crystal, symmetry, case, functional, migration barrier [eV]
Ni2SiO4, Fd-3m, "Ni migration by the vacancy mechanism, charge: 2, path: the easiest", ML-r2SCAN+U on a learned potential's paths, 1.1